Approximate values from a learned model for known or invented materials

Compound  Method  Remark  Result
amorphous TaAsSe (atomic ratio Ta:As:Se = 30:14:56)  ML-r²SCAN with HSE06's shift  a learned potential made the glass; this method failed a lab check  estimated optical band gap E$_{g}$ from the Tauc plot 1.88 eV
single-layer MoSi$_{2}$N$_{4}$/MoSi$_{2}$ (110)  ML-r²SCAN+rVV10  -  work of separation without relaxation 0.38 J/m²